Estimated by a model fitted to DFT

Hf3Ge(100) deposited on LiCl(100) by estimated r²SCAN+rVV10 (remark: this method failed a lab check: work of separation) → separation work 0.71 J m-2
Ag(110) deposited on Ge2Sb2Te5(0001) by estimated r²SCAN+rVV10 (remark: this method failed a lab check: work of separation) → separation work 0.88 J m-2
ZrSi2(021) deposited on Ir3Si(110) by estimated r²SCAN+rVV10 → separation work 5.3 J m-2
Cmcm CrB(111) on I41/amd Mo2N(100) by estimated r²SCAN+rVV10 → separation work 3.87 J m-2
Ti(0001) deposited on ZrS3(001) by estimated r²SCAN+rVV10 (remark: this method failed a lab check: work of separation) → separation work 3.92 J m-2
K(111) deposited on BaZnOS(001) by estimated r²SCAN+rVV10 (remark: this method failed a lab check: work of separation) → separation work 0.56 J m-2
HfW2(100) deposited on In(001) by estimated r²SCAN+rVV10 → separation work 3.53 J m-2
SrCuAs(0001) deposited on SnSe2(0001) by estimated r²SCAN+rVV10 → separation work 0.79 J m-2
PdHg(101) deposited on CuMnAs(001) by estimated r²SCAN+rVV10 → separation work 2.63 J m-2
Ni3Ge(100) deposited on K3OI(100) by estimated r²SCAN+rVV10 (remark: this method failed a lab check: work of separation) → separation work 1.59 J m-2
Ca3SnO(110) deposited on Ag2BaSnS4(001) by estimated r²SCAN+rVV10 → separation work 1.1 J m-2
Cs2ZrCl6(111) deposited on cubic ZnS(111)B by estimated r²SCAN+rVV10 → separation work 0.44 J m-2
P4/mbm Mo3B2(100) on I41/amd Sn(101) by estimated r²SCAN+rVV10 → separation work 3.21 J m-2
CaZrO3(010) deposited on InGaN2(100) [wurtzite (11-20)] by estimated r²SCAN+rVV10 → separation work 2.55 J m-2
Im-3m W(110) on I41/a BaWO4(001) by estimated r²SCAN+rVV10 (remark: this method failed a lab check: work of separation) → separation work 1.25 J m-2
RuAl(110) deposited on orthorhombic perovskite-type LaInO3(100) by estimated r²SCAN+rVV10 (remark: this method failed a lab check: a work of adhesion's change between two substrates) → ideal work of separation (W_sep) 2.18 J m-2
RbO(001) deposited on KCl(100) by estimated r²SCAN+rVV10 → separation work 0.18 J m-2
ScB2(11-20) deposited on trigonal SiO2(10-10) by estimated r²SCAN+rVV10 (remark: this method failed a lab check: work of separation) → separation work 3.33 J m-2
NbP(001) deposited on BaSi2O5(100) by estimated r²SCAN+rVV10 (remark: this method failed a lab check: work of separation) → separation work 0.67 J m-2
Pm-3m ScRh3(100) on P63/m Ti3Se4(10-10) by estimated r²SCAN+rVV10 → separation work 2.56 J m-2
Cr(110) on NiSi2(111) (fluorite structure) by estimated r²SCAN+rVV10 (remark: this method has passed no lab check, and failed one on pairs that react) → ideal work of separation (W_sep) 3.53 J m-2
V3B4(001) deposited on VN(100) by estimated r²SCAN+rVV10 → separation work 5.99 J m-2
PmPo(100) deposited on Nb2AlC(0001) by estimated r²SCAN+rVV10 → separation work 2.44 J m-2
ScSi(010) deposited on Ag2O(110) by estimated r²SCAN+rVV10 (remark: this method failed a lab check: work of separation) → separation work 3.99 J m-2